Machine-learning estimates, not calculations

Crystal & Functional & Remark & Result \\
\hline
Fm-3m Xe(100) on Cmcm Sr2Ta2O7(010) & estimated r2SCAN+rVV10 & - & work of separation (WoS) 0.2 J m-2 \\
Cmcm NbB (001)/R3c BiFeO3 (11-20) & estimated r2SCAN+rVV10 & this method failed a lab check: work of separation & work of separation (WoS) 3 J m-2 \\
P4/n SrBr2(100) on R3m InSe(0001) & estimated r2SCAN+rVV10 & - & work of separation (WoS) 0.3 J m-2 \\
Pt(111) on YAlO3(100) (orthorhombic perovskite structure) & estimated r2SCAN+rVV10 & this method failed a lab check: a work of adhesion's change between two substrates & interfacial cleavage energy 1.4 J m-2 \\
Im-3m Mo (111)/P63/mmc CuS (0001) & estimated r2SCAN+rVV10 & - & work of separation (WoS) 3.3 J m-2 \\
P21/c Co2Al9 (001)/P63/mmc Dy (0001) & estimated r2SCAN+rVV10 & - & work of separation (WoS) 3 J m-2 \\
Pm-3m ZrRu(100) on Fm-3m Pt(100) & estimated r2SCAN+rVV10 & - & work of separation (WoS) 6.2 J m-2 \\
Pm-3m FeCo(110) on R-3m Pt2Te3(0001) & estimated r2SCAN+rVV10 & - & work of separation (WoS) 1.7 J m-2 \\
I4/mmm Ba2HfS4(001) on R-3m NaHoS2(10-14) & estimated r2SCAN+rVV10 & - & work of separation (WoS) 0.5 J m-2 \\
P6/mmm VB2(10-11) on Pnma BaCu2Se2(100) & estimated r2SCAN+rVV10 & this method failed a lab check: work of separation & work of separation (WoS) 1.7 J m-2 \\
P63/mmc Re(10-10) on I222 Ag2BaSnSe4(001) & estimated r2SCAN+rVV10 & this method failed a lab check: work of separation & work of separation (WoS) 2.2 J m-2 \\
C2 Ni5Ge3 (110)/Pc Ag2ZnSiO4 (010) & estimated r2SCAN+rVV10 & this method failed a lab check: work of separation & work of separation (WoS) 1.8 J m-2 \\
P4/mmm TiAlN2 (110) [rock salt (100)]/P-6m2 LiPd (0001) & estimated r2SCAN+rVV10 & - & work of separation (WoS) 2.4 J m-2 \\
Cmcm TiSi2 (010)/P42/nmc ZrO2 (100) & estimated r2SCAN+rVV10 & this method failed a lab check: work of separation & work of separation (WoS) 2.6 J m-2 \\
Fm-3m PmPo (100)/Fm-3m LiF (100) & estimated r2SCAN+rVV10 & this method failed a lab check: work of separation & work of separation (WoS) 0.3 J m-2 \\
P4/nmm ZrS(001) on Pm-3m TmAu(110) & estimated r2SCAN+rVV10 & - & work of separation (WoS) 1.5 J m-2 \\